| Compound | Space group | Theory | Result |
|---|---|---|---|
| Ti3Mo | Pm-3n, #223 | ML-r2SCAN, from the Fermi surface | mean plasma frequency 3.47 eV |
| Pt2CuMg3 | P4/mmm, #123 | ML-r²SCAN | plasma frequency 6.79 eV |